{"compound": "HoFeB2", "space_group": "No. 38", "system": "Fe–Ho antisite pair, charge: 0", "method": "ML-r2SCAN", "energy required to interchange two atoms on nearby lattice sites [eV]": 4.9}
{"compound": "CsPb12", "space_group": "No. 12", "system": "Pb–Cs antisite pair, charge: 0", "method": "ML-r2SCAN", "energy required to interchange two atoms on nearby lattice sites [eV]": 0.8}
{"compound": "Ir21Si2B6", "space_group": "No. 225", "system": "Ir–Si antisite pair, charge: 0", "method": "ML-r2SCAN", "energy required to interchange two atoms on nearby lattice sites [eV]": 1.3}
{"compound": "KTlSc2S4", "space_group": "No. 187", "system": "Sc–K antisite pair, charge: 0", "method": "ML-r2SCAN", "energy required to interchange two atoms on nearby lattice sites [eV]": 3.0}
{"compound": "Y2Zn3MoS4O14", "space_group": "Pc", "system": "Mo and S on each other's sites, charge: 0", "method": "ML-r2SCAN+rVV10", "energy required to interchange two atoms on nearby lattice sites [eV]": 3.5}
{"compound": "ZnNi2F8", "space_group": "P21/c", "system": "Ni and Zn on each other's sites, charge: 0", "method": "ML-r2SCAN", "energy required to interchange two atoms on nearby lattice sites [eV]": 0.7}
{"compound": "Mg2Sc2O5", "space_group": "P63/mmc", "system": "Mg and Sc on each other's sites, charge: 0", "method": "ML-r2SCAN", "energy required to interchange two atoms on nearby lattice sites [eV]": 0.4}
{"compound": "La6Sr23P", "space_group": "Fm-3m", "system": "La and Sr on each other's sites, charge: 0", "method": "ML-r2SCAN", "energy required to interchange two atoms on nearby lattice sites [eV]": 0.0}
{"compound": "Nd4PmAl3Se8", "space_group": "No. 166", "system": "Pm–Al antisite pair, charge: 0", "method": "ML-r2SCAN+rVV10", "energy required to interchange two atoms on nearby lattice sites [eV]": 0.6}
{"compound": "RbPt2Se3", "space_group": "No. 166", "system": "Rb–Pt antisite pair, charge: 0", "method": "ML-r2SCAN+rVV10", "energy required to interchange two atoms on nearby lattice sites [eV]": 3.6}
{"compound": "NaAl7Ge", "space_group": "No. 151", "system": "Ge–Na antisite pair, charge: 0", "method": "ML-r2SCAN", "energy required to interchange two atoms on nearby lattice sites [eV]": 1.3}
{"compound": "NdSnTe", "space_group": "No. 129", "system": "Sn–Te antisite pair, charge: 0", "method": "ML-r2SCAN", "energy required to interchange two atoms on nearby lattice sites [eV]": 1.5}
{"compound": "Ca2ScSbO6", "space_group": "P21/m", "system": "Sc and Ca on each other's sites, charge: 0", "method": "ML-r2SCAN", "energy required to interchange two atoms on nearby lattice sites [eV]": 1.4}
{"compound": "PbMg2O4", "space_group": "P21/c", "system": "Pb and Mg on each other's sites, charge: 0", "method": "ML-r2SCAN", "energy required to interchange two atoms on nearby lattice sites [eV]": 1.5}
{"compound": "TaVO5", "space_group": "No. 62", "system": "Ta–V antisite pair, charge: 0", "method": "ML-r2SCAN", "energy required to interchange two atoms on nearby lattice sites [eV]": 1.6}
{"compound": "In3GaP4", "space_group": "No. 215", "system": "Ga–In antisite pair, charge: 0", "method": "ML-r2SCAN+rVV10", "energy required to interchange two atoms on nearby lattice sites [eV]": -0.1}
{"compound": "CsPd2Bi2", "space_group": "C2/m", "system": "Pd and Cs on each other's sites, charge: 0", "method": "ML-r2SCAN", "energy required to interchange two atoms on nearby lattice sites [eV]": 3.0}
{"compound": "Ni5Cu4", "space_group": "P-3m1", "system": "Ni and Cu on each other's sites, charge: 0", "method": "ML-r2SCAN", "energy required to interchange two atoms on nearby lattice sites [eV]": -0.1}
{"compound": "La2ZrSe5", "space_group": "No. 62", "system": "La–Zr antisite pair, charge: 0", "method": "ML-r2SCAN", "energy required to interchange two atoms on nearby lattice sites [eV]": 1.8}
{"compound": "Hf6AlGa2", "space_group": "No. 189", "system": "Al–Ga antisite pair, charge: 0", "method": "ML-r2SCAN", "energy required to interchange two atoms on nearby lattice sites [eV]": 0.5}
{"compound": "Cu2HgSnSe4", "space_group": "No. 121", "system": "Cu–Hg antisite pair, charge: 0", "method": "ML-r2SCAN", "energy required to interchange two atoms on nearby lattice sites [eV]": 0.2}
{"compound": "AuPd2Al2", "space_group": "No. 139", "system": "Pd–Al antisite pair, charge: 0", "method": "ML-r2SCAN", "energy required to interchange two atoms on nearby lattice sites [eV]": 1.5}
{"compound": "CaLaTb2B24", "space_group": "Imm2", "system": "Ca and La on each other's sites, charge: 0", "method": "ML-r2SCAN", "energy required to interchange two atoms on nearby lattice sites [eV]": -0.1}
{"compound": "manganese monotelluride", "space_group": "No. 194", "system": "Mn–Te antisite pair, charge: 0", "method": "ML-r2SCAN+rVV10", "energy required to interchange two atoms on nearby lattice sites [eV]": 7.0}